Estimates for ideal, clean interfaces

Compound & Functional & Remark & Work per unit area to separate the interface into two free surfaces [J m-2] \\
\hline
rhombohedral TlBiS$_2$(01$\bar{1}$2) on top of monoclinic As$_2$S$_3$(010) & surrogate r2SCAN+rVV10 & - & 0.33 \\
hexagonal La$_{10}$Si$_8$O$_3$(10$\bar{1}$0) on top of orthorhombic BaCO$_3$(100) & surrogate r2SCAN+rVV10 & this method failed a lab check: work of separation & 0.86 \\
I4/mmm TiGa3(001) on P4/nmm WO3(001) & surrogate r2SCAN+rVV10 & this method failed a lab check: work of separation & 1.53 \\
Pbcn FeAl3Si2(001) on I4/mmm Gd2BiO2(001) & surrogate r2SCAN+rVV10 & - & 2.28 \\